At the ML model of a dielectric-dependent hybrid with spin–orbit coupling level, the LaAl0.75Sc0.25O3–PbSn0.75Ti0.25O3 heterointerface grown on PbGeO3(001) (remark: this method failed a lab check) shows an electron barrier from LaAl0.75Sc0.25O3 into PbSn0.75Ti0.25O3 of -1.84 eV. At the ML model of a dielectric-dependent hybrid with spin–orbit coupling level, YGa0.25Lu0.75O3/LaScO3 on La0.5Y0.5Al0.25Lu0.75O3(001) (remark: this method failed a lab check) shows an electron barrier from YGa0.25Lu0.75O3 into LaScO3 of 0.03 eV. At the ML model of a dielectric-dependent hybrid with spin–orbit coupling level, the strontium germanate–K0.5Ag0.5TaO3 heterointerface grown on BiInO3(001) (remark: this method failed a lab check) shows an electron barrier from SrGeO3 into K0.5Ag0.5TaO3 of 1.37 eV. At the ML model of a dielectric-dependent hybrid with spin–orbit coupling level, the β-(Al0.375Ga0.625)2O3–β-(Al0.75Ga0.25)2O3 heterointerface grown on β-AlIn0.25Ga0.75O3(001) (remark: this method failed a lab check) shows an electron barrier from β-Al0.75Ga1.25O3 into β-Al1.5Ga0.5O3 of 0.65 eV. According to an ML model of a dielectric-dependent hybrid with spin–orbit coupling, the Sr0.5Pb0.5SnO3–KTa0.25Nb0.75O3 heterointerface grown on BaSnO3(001) (remark: this method failed a lab check) has an electron barrier from Sr0.5Pb0.5SnO3 into KTa0.25Nb0.75O3 of -0.53 eV. At the ML model of a dielectric-dependent hybrid with spin–orbit coupling level, the β-AlGaO3–β-(Al0.75In0.25)2O3 heterointerface grown on β-Ga2O3(010) (remark: this method failed a lab check) shows an electron barrier from β-AlGaO3 into β-Al1.5In0.5O3 of -0.29 eV. According to an ML model of a dielectric-dependent hybrid with spin–orbit coupling, BiGaO3/Ba0.5Pb0.5Zr0.75Ge0.25O3 on SrTi0.5Ge0.5O3(001) (remark: this method failed a lab check) has an electron barrier from BiGaO3 into Ba0.5Pb0.5Zr0.75Ge0.25O3 of 0.73 eV. At the ML model of a dielectric-dependent hybrid with spin–orbit coupling level, the KTa0.25Sb0.75O3–strontium germanate heterointerface grown on SrTiO3(001) (remark: this method failed a lab check) shows an electron barrier from KTa0.25Sb0.75O3 into SrGeO3 of -0.78 eV. At the ML model of a dielectric-dependent hybrid with spin–orbit coupling level, the barium titanate–La0.5Y0.5LuO3 heterointerface grown on SrTiO3(001) (remark: this method failed a lab check) shows an electron barrier from BaTiO3 into La0.5Y0.5LuO3 of 3.56 eV. According to an ML model of a dielectric-dependent hybrid with spin–orbit coupling, the LaAl0.5In0.5O3–strontium titanate heterointerface grown on K0.5Na0.5Nb0.5Sb0.5O3(001) (remark: this method failed a lab check) has an electron barrier from LaAl0.5In0.5O3 into SrTiO3 of -2.61 eV. At the ML model of a dielectric-dependent hybrid with spin–orbit coupling level, the lead metastannate–BaZr0.25Sn0.75O3 heterointerface grown on PbHf0.25Ti0.75O3(001) (remark: this method failed a lab check) shows an electron barrier from PbSnO3 into BaZr0.25Sn0.75O3 of 0.95 eV. According to an ML model of a dielectric-dependent hybrid with spin–orbit coupling, PbZr0.25Ti0.75O3/BaHf0.5Sn0.5O3 on CaHfO3(001) (remark: this method failed a lab check) has an electron barrier from PbZr0.25Ti0.75O3 into BaHf0.5Sn0.5O3 of 2.96 eV. At the ML model of a dielectric-dependent hybrid with spin–orbit coupling level, the silver tantalate–SrZr0.75Ti0.25O3 heterointerface grown on AgTaO3(001) (remark: this method failed a lab check) shows an electron barrier from AgTaO3 into SrZr0.75Ti0.25O3 of 0.66 eV. According to an ML model of a dielectric-dependent hybrid with spin–orbit coupling, the bismuth scandate–SrHf0.25Sn0.75O3 heterointerface grown on LaScO3(001) (remark: this method failed a lab check) has an electron barrier from BiScO3 into SrHf0.25Sn0.75O3 of 0.48 eV. At the ML model of a dielectric-dependent hybrid with spin–orbit coupling level, the K0.5Na0.5TaO3–PbTi0.25Ge0.75O3 heterointerface grown on KTaO3(001) (remark: this method failed a lab check) shows an electron barrier from K0.5Na0.5TaO3 into PbTi0.25Ge0.75O3 of -0.25 eV. At the ML model of a dielectric-dependent hybrid with spin–orbit coupling level, AgTaO3/Ba0.5Ca0.5Hf0.5Ti0.5O3 on Ba0.5Ca0.5Hf0.5Ti0.5O3(001) (remark: this method failed a lab check) shows an electron barrier from AgTaO3 into Ba0.5Ca0.5Hf0.5Ti0.5O3 of 0.50 eV.